Estimated by a model fitted to DFT

P21/c SrNb2O6(010) on Fddd Sc2Se3(001) by estimated r2SCAN+rVV10 → ideal work of separation (W_sep) 0.83 J/m^2